Estimates, from a fitted model

The ML-estimated resistivity exhibited by LaAl₂Pd₂ is 29 μΩ cm.

props['Sr₃N']['ML-estimated resistivity'] = '406 μΩ cm'